Estimates for ideal, clean interfaces

According to surrogate r2SCAN+rVV10, Zr<sub>3</sub>GeO<sub>8</sub> (103)/Ba<sub>4</sub>Sb<sub>2</sub>O (101) has a work of separation of 1.9 J/m². According to surrogate r2SCAN+rVV10, F-43m CdS(110) on R-3 MgTiO3(10-14) has a work of separation of 0.5 J/m². At the surrogate r2SCAN+rVV10 level, FeB (001)/Ti (10-10) shows a work of separation of 4.5 J/m². At the surrogate r2SCAN+rVV10 level, CuAl<sub>2</sub> (101)/ZnAs (010) (remark: this method failed a lab check: work of separation) shows a work of separation of 1.5 J/m². At the surrogate r2SCAN+rVV10 level, ZrRu (100)/tetragonal MoO<sub>2</sub> (101) shows a work of separation of 4.2 J/m². According to surrogate r2SCAN+rVV10, Au (111)/HfTe<sub>5</sub> (010) has a work of separation of 0.7 J/m². At the surrogate r2SCAN+rVV10 level, tetragonal BaTiO<sub>3</sub> (100)/KNbO<sub>3</sub> (100) shows a work of separation of 1.1 J/m². According to surrogate r2SCAN+rVV10, ZrN (100)/Ca<sub>3</sub>SiO (100) (remark: this method failed a lab check: work of separation) has a work of separation of 0.8 J/m².